Properties predicted by machine learning for real and hypothetical materials (not calculations)

ML-r2SCAN+rVV10 predicts that a-Ge11As19Sb4Te66 (remark: a learned potential made the glass) has a mean coordination of 2.5.

ML-r2SCAN gives Ti62Hf21B17 metallic glass (remark: a learned potential made the glass) a mean coordination of 11.7.

ML-r2SCAN predicts that Mo70Si19B11 metallic glass (remark: a learned potential made the glass) has a mean coordination of 12.2.

ML-r2SCAN+rVV10 predicts that a-Ge7Sb28Se65 (remark: a learned potential made the glass) has a mean coordination of 2.5.

ML-r2SCAN+rVV10 gives a-Si95H5 (ρ = 2.503 g/cm³) (remark: a learned potential made the glass; the potential biases the coordination) a mean coordination of 4.0.

ML-r2SCAN gives Co55Ni36Ge9 metallic glass (remark: a learned potential made the glass) a mean coordination of 12.3.

ML-r2SCAN+rVV10 predicts that a-Ge47Te33Se20 (remark: a learned potential made the glass) has a mean coordination of 2.9.

ML-r2SCAN+rVV10 gives a-Ge28Te34Se38 (remark: a learned potential made the glass) a mean coordination of 2.6.